Output of a DFT surrogate for materials that may not exist

Within ML-r²SCAN+rVV10, the (11-20) surface of CsCdInCl6 in P312 is found to have an ionization energy of 7.5 eV.